Surrogate-model predictions

1. Al2O3 (C2/m), Re(i) with charge 0, θ-phase: ML-r2SCAN kinetic barrier to long-range diffusion 0.6 eV
2. 4H-SiC (P63mc), interstitial Fe immediately neighbouring the Al_Si substitutional defect: estimated HSE06 (remark: shallow levels aren't counted) thermodynamic 0/-1 level above the valence band 2.72 eV
3. LaAlO3 (R-3c), interstitial Ga diffusion, rhombohedral, charge +1: surrogate r2SCAN hopping barrier for long-range diffusion 1.08 eV
4. germanium, F-on-Ge substitution next to F at an interstitial site: ML-HSE06 (remark: shallow levels aren't counted) transition level below conduction band (+2/0) 0.27 eV
5. low quartz (SiO2), nearest-neighbour pair of the Na_Si substitutional defect and Ca occupying one Si site: ML-HSE06 binding energy for Ca_Si(0) + Na_Si(-1) → Ca_Si–Na_Si(-1) 3.74 eV
6. 2H-MoS2 (P63/mmc), substitutional S on the Mo site paired with the Se_S substitutional defect at nearest-neighbour distance: ML-predicted HSE06 neutral binding energy 0.18 eV
7. C54 TiSi2, Bi_Si with a neighbouring V_Si: surrogate r2SCAN energy barrier for diffusion (excluding formation) 1.53 eV
8. rutile SnO2, Si occupying one O site adjacent to the H_i defect: ML-HSE06 energy released by the reaction Si_O(+6) + H_i(+1) → Si_O–H_i(+7) -1.52 eV
9. orthorhombic Si2N2O, Ca-on-Si substitution immediately neighbouring the Nb-on-Si substitution: surrogate HSE06 binding energy associated with Ca_Si(-2) + Nb_Si(+1) → Ca_Si–Nb_Si(-1) 1.78 eV
10. WS2, Te interstitial with charge +2, bulk 2H: ML-predicted r2SCAN migration barrier 1.16 eV
11. m-HfO2, nearest-neighbour configuration of a single Fe interstitial and the Sr-on-Hf substitution: estimated HSE06 binding energy (positive if they attract) (Sr_Hf(0) + Fe_i(+3) → Sr_Hf–Fe_i(+3)) 0.91 eV
12. HfSiO4 (I41/amd), one Co atom in an interstitial position paired with substitutional Mg on the Si site at nearest-neighbour distance: surrogate HSE06 (remark: shallow levels aren't counted) +3/+2 thermodynamic level (from VBM) 0.42 eV
13. diamond cubic Si, O substituting for Si next to interstitial Li: ML-estimated HSE06 (remark: shallow levels aren't counted) ε(0/-1) above the valence band maximum 1.03 eV
14. β-Ga2O3, 1NN complex of F on the O sublattice with Be at an interstitial site: ML-estimated HSE06 binding energy (positive if they attract) (F_O(+1) + Be_i(+2) → F_O–Be_i(+3)) -0.79 eV
15. zinc-blende InP, one Al atom in place of a host In atom with Cd on the In sublattice as its nearest neighbour: ML-predicted HSE06 fixed-charge binding energy (q = -1) 0.01 eV
16. wurtzite ZnO, nearest-neighbor pair of lanthanum replacing a zinc atom and iron on the zinc site: estimated HSE06 binding energy (positive if they attract) (Fe_Zn(+1) + La_Zn(+1) → Fe_Zn–La_Zn(+2)) -0.29 eV
17. HfZrO4 (Pc), substitutional Ag on the Zr site in the first coordination shell of a single Al atom replacing Zr, an ordered alloy: ML-HSE06 binding energy (positive if they attract) (Ag_Zr(-3) + Al_Zr(-1) → Ag_Zr–Al_Zr(-4)) -0.01 eV
18. SiGe, interstitial Ag in charge state 0, ordered zinc-blende: ML-estimated r2SCAN rate-limiting migration barrier 0.51 eV
19. InGaZnO4 (P2/m), P substituting for Ga adjacent to substitutional W on the Ga site, an ordered alloy: surrogate HSE06 complex binding energy with E_F at mid-gap -1.33 eV
20. zinc-blende GaAs, complex of silver on the gallium site and tin replacing a gallium atom: ML-HSE06 (remark: shallow levels aren't counted) 0/-1 thermodynamic level (from VBM) 0.33 eV
21. 2H-WSe2 (P63/mmc), Zn replacing a W atom next to a W vacancy: surrogate HSE06 (remark: shallow levels aren't counted) CBM-referenced depth of ε(0/-1) 0.92 eV
22. bixbyite In2O3, nearest-neighbor pair of the In vacancy and Hf in place of one In atom: estimated HSE06 binding energy of the pair in charge state +2 0.15 eV
23. wurtzite GaN, tungsten at a gallium site next to interstitial nitrogen: ML-HSE06 (remark: shallow levels aren't counted) +1/0 level, VBM-referenced 2.39 eV
24. wurtzite AlN, single N interstitial directly beside substitutional P on the Al site: ML-predicted HSE06 energy released by the reaction P_Al(+2) + N_i(0) → P_Al–N_i(+2) 0.67 eV
25. BN (P63/mmc), Cr interstitial carrying total charge 0, hexagonal: surrogate r2SCAN energy barrier for diffusion (excluding formation) 0.18 eV
26. rutile TiO2, calcium on the titanium site next to a H_i interstitial: ML-predicted HSE06 binding energy (positive if they attract) (Fermi level at mid-gap) 0.15 eV
27. diamond, In_C-Be_i pair: ML-HSE06 stabilization energy of the pair in In_C(0) + Be_i(+1) → In_C–Be_i(+1) 1.49 eV
28. m-ZrO2, complex of Ge substituting for Zr and W replacing a Zr atom: ML-estimated HSE06 (remark: shallow levels aren't counted) transition level above valence band (+2/+1) 3.14 eV
29. wurtzite BeO, substitutional As on the O sublattice paired with a Cl atom occupying an O site: ML-predicted HSE06 (remark: shallow levels aren't counted) transition level below conduction band (+2/+1) 7.24 eV
30. Sc2O3 (Ia-3), iron migration by the interstitial mechanism, bixbyite, charge +1: surrogate r2SCAN migration barrier 1.08 eV
31. zinc-blende GaP, complex of scandium in place of one gallium atom and strontium on the gallium site: surrogate HSE06 binding energy (positive if they attract) (Sc_Ga(0) + Sr_Ga(+1) → Sc_Ga–Sr_Ga(+1)) 0.09 eV
32. zinc-blende AlAs (F-43m), substitutional F on the As site directly beside a single Be atom replacing Al: estimated HSE06 charge-neutral pair binding energy 1.86 eV